# Estimates from a network trained on simulations for materials that may not exist (not simulated directly)

Cu(Ga) alloy at 850 K
functional: ML-r2SCAN meta-GGA
segregation free energy at grain boundaries (ΔF_seg): -0.22 eV